Formula & Space group & Theory & Rms Fermi velocity [×10⁵ m/s] \\
\hline
Ba$_2$Ag$_3$InAl$_4$ & P$\bar{4}$m2 & ML-r²SCAN & 5.75 \\